# ML estimates for materials that may not exist (not simulated directly)

Q: What does ML-r²SCAN with HSE06's shift give for a-Fe₀.₄₄Hf₀.₁₈Te₀.₃₈ (remark: a learned potential made the glass; this method failed a lab check)?
A: The predicted optical band gap (Tauc) is 1.92 eV.

Q: What does ML-r²SCAN with HSE06's shift give for amorphous Sr48Ag19As33 (remark: a learned potential made the glass; this method failed a lab check)?
A: The predicted optical band gap (Tauc) is 1.58 eV.

Q: What does ML-r²SCAN with HSE06's shift give for a-AlHfSiOxNy (Al:Hf:Si = 47:44:9, O:N = 50:50) (remark: a learned potential made the glass; this method failed a lab check)?
A: The predicted optical band gap (Tauc) is 3.80 eV.

Q: What does ML-r²SCAN with HSE06's shift give for amorphous P82Si9Mg9 oxide (remark: a learned potential made the glass; this method failed a lab check)?
A: The predicted optical band gap (Tauc) is 7.44 eV.

Q: What does ML-r²SCAN with HSE06's shift give for a-Al₀.₅₅Hf₀.₂₅La₀.₂O₁.₆₂₅ (remark: a learned potential made the glass; this method failed a lab check)?
A: The predicted optical band gap (Tauc) is 5.91 eV.

Task: estimate the ML-r²SCAN with HSE06's shift result for a-Sr₀.₇₁Hf₀.₂₉O₁.₂₉ (remark: a learned potential made the glass; this method failed a lab check).
Answer: predicted optical band gap (Tauc) 4.64 eV

Task: estimate the ML-r²SCAN with HSE06's shift result for a-Ca₀.₅₅Si₀.₄₅O₁.₄₅ (remark: a learned potential made the glass; this method failed a lab check).
Answer: predicted optical band gap (Tauc) 6.10 eV

Q: What does ML-r²SCAN with HSE06's shift give for a-Bi₀.₅₂Al₀.₄₈O₁.₅ (remark: a learned potential made the glass; this method failed a lab check)?
A: The predicted optical band gap (Tauc) is 3.54 eV.